Ba2Mn3Sb1.9As0.1O2 possesses an ML-estimated band-gap energy of 0.96 eV.

The tabulated ML-estimated volume per atom of AlRbS2 is 26.7 Å³.

The reference value for the ML-estimated formation enthalpy per atom of CeSi3 is -0.54 eV per atom.

Caption: AlTi2Si unit cell. ML-estimated elastic modulus: 169 GPa.

Panel (b): RuSeAl (P63/mmc, No. 194), room-temperature ML-estimated lattice constant a 5.603 Å.

Per our discussion, ZrCu4Se4 has an ML-estimated direct gap of 1.5 eV.

We take the ML-estimated average volume per atom of AsH2SeNF10 to be 13.35 Å^3.

It is well established that the ML-estimated forbidden gap of Na2SiTeO6 is 5.30 eV.

In what follows, the ML-estimated zero-frequency dielectric constant of VCaNaSe4 is taken as 11.6.

entry: Bi1.91Cr0.09Se3 (R-3m, No. 166) | ML-estimated band gap E_g | 1.06 eV

NaNdHgS3 is characterized by a room-temperature ML-estimated mean atomic volume of 23.7 Å³ per atom.

Exercise 4. Use the fact that the ML-estimated lattice part of the thermal conductivity of Na2Cd3Ge2S8 is 1.58 W/mK.

Chapter 3 focuses on Ce0.3Mo0.7, with an ML-estimated Debye temperature Θ_D of 220 K.

We note that La3TaTiRh9C5 has an ML-estimated hardness H of 7.4 gigapascals.

Table 1. Selected properties of Ba6Cu3.5Ni1.5O15. ML-estimated highest phonon frequency: 670 cm⁻¹

Among its properties, TiC0.882O0.098 has an ML-estimated Young modulus of 463 GPa.